Formula; Symmetry; Case; Theory; Remark; Result
triclinic NaBiPb₂O₆; P1̄; -; ML-r²SCAN shifted to the HSE06 gap; -; direct contribution to the absorption coefficient at 589 nm 0.3 per μm
rhombohedral SrLaPO; R3̄m; -; ML-DFT (r2SCAN); -; maximum longitudinal phonon frequency at the Gamma point 434 1/cm
monoclinic W₃Zn₆AlO₇; C2/m; -; ML-r²SCAN+rVV10; -; T_lum (film thickness 10 nm) 47.3 %
YScO3; Pnma; -; ML-DFT (r2SCAN); -; maximum phonon gap width Δω_max 31 1/cm
tetragonal Mg₂Co₂La; P4/mmm; point defect V_{La}⁰, La-rich; ML-DFT (r2SCAN); -; formation energy before geometry optimization 2.82 eV
CuRhGeS4; Imma; at 300 K; ML-r²SCAN+rVV10; -; lattice thermal conductivity 11.6 W/m-K
orthorhombic PdScSi₂; Cmcm; -; ML-DFT (r2SCAN); -; imaginary dielectric function ε2 (interband only) at 2 eV 19.3
Bi(0001)/β-MoTe₂(001) stack; -; -; ML-r²SCAN+rVV10; -; contact potential difference Φ(Bi) − Φ(MoTe₂) -0.71 eV
triclinic MoSnNiCrO₆; P1̄; -; ML-r²SCAN+U; -; gap to the next-higher conduction band in the same spin channel 0.13 eV
BeSnAs2; I-42d; -; ML-DFT (r2SCAN); -; refr. index 3.37
cubic Zn₇Ga; Fm3̄m; -; ML-DFT (r2SCAN); -; real permittivity ε′ at 633 nm -37.0
cubic Rh₃Ti; Pm3̄m; -; ML-DFT (r2SCAN); -; C12 195 GPa
NbN(001) with a Rh(001) overlayer; -; -; ML-r²SCAN+rVV10; this method failed a lab check; work of adhesion (capped at twice the metal surface energy) 3.76 J m-2
hexagonal PtRhZr₂Si₂; P6̄m2; -; ML-DFT (r2SCAN); -; largest principal plasma frequency 4.50 eV
monoclinic ZrSbO₄F; C2/c; -; ML-hybrid DFT (HSE06); -; birefringence δ 0.119
monoclinic BiTlF₄; P2₁/c; -; ML-DFT (r2SCAN); -; predicted logarithmic volume derivative of the minimum direct bandgap 1.80 eV